ML estimates for possibly hypothetical materials.

* Mg2TeSe (R3m), Bi on Te's site: an ML model of the study of a defect (r2SCAN+rVV10, against HSE06's band edges) (remark: further charges may be stable) defect's formation energy in mid-gap, under the growth that favours it 1.36 eV
* crystalline Mo3TiN4/amorphous Al2O3 stack, with 4.5 interfacial O atoms per nm²: ML-DFT-r2SCAN (remark: a learned potential made the glass) unrelaxed work of separation 3.23 J/m²
* Co3Ag on amorphous HfO2: ML-DFT-r2SCAN (remark: a learned potential made the glass) unrelaxed work of separation 0.85 J/m²
* YAs on 4H-SiC(0001): ML-DFT-r2SCAN interface energy 2.14 J/m²